These calculated values have been blurred a little, so none is exact

GaAs (space group F-43m), Zn migration by the interstitial mechanism, zinc-blende, charge +2 by approximate r2SCAN => rate-limiting migration barrier (in all three dimensions) 0.27 eV
hcp Co, F interstitial by approximate r2SCAN => long-range migration barrier (in all three dimensions) 0.16 eV
Ga2O3 (space group C2/m), +3 state of Al_i, β-phase by approximate HSE06 => kinetic barrier to long-range diffusion (along [0 0 1]) 0.7 eV
ZnTe, -2 state of interstitial O, zinc-blende by approximate r2SCAN => long-range migration barrier (in all three dimensions) 1.93 eV
Y3Al5O12 (space group Ia-3d), interstitial Ni with charge 0, garnet by approximate r2SCAN => migration enthalpy (in all three dimensions) 0.68 eV
orthorhombic YF3, interstitial Pt atoms carrying total charge +2 by approximate r2SCAN => activation energy for migration (along [0 1 0]) 1.66 eV
zinc-blende InP, N_P with a neighbouring V_P [+1] by approximate HSE06 => activation energy for migration (in all three dimensions) 3.03 eV
4H-SiC, P on interstitial sites, q = +3 by approximate HSE06 => long-range migration barrier (within the (0 0 1) plane) 1.25 eV